Within an ML model of a learned potential, non-crystalline Si74Sb26 is found to have a mass density of 4.22 g/cc. The Te_Cr + Cr_Te antisite pair in Cr5Te4 (space group Amm2) (charge: 0) was studied in ML-r2SCAN, where its formation energy of a pair of neighbouring anti-site defects equals 3.30 eV. In0.375Ga0.625P/InAs0.3125P0.6875 on InAs0.375P0.625(001) was studied in ML-HSE06 + SOC (remark: this method failed a lab check), where its conduction band offset of InAs0.3125P0.6875 with respect to In0.375Ga0.625P equals -0.26 eV. TaN (tantalum nitride) (space group Fm-3m) was studied in ML-r²SCAN, from the Fermi surface, where its mean plasma energy ħω_p equals 9.91 eV. A S-site vacancy in LiAgGa2S4 (space group Pmn2_1) was studied in an ML model of the study of a defect (r²SCAN+rVV10, against HSE06's band edges) (remark: further charges may be stable), where its mid-gap defect formation energy in the most favourable chemical-potential limit equals 1.83 eV. Within ML-HSE06+D3, ReTeOBr4 (space group I-4) is found to have a ΔE_f of -0.58 eV/atom. Within ML-HSE06+D3, a neutral S vacancy in CaYCuS3 (space group Pnma) (S-rich) is found to have a formation energy of 3.89 eV. Within ML-r²SCANh, In5P8S5 (space group C2) is found to have a static dielectric constant κ of 11.6.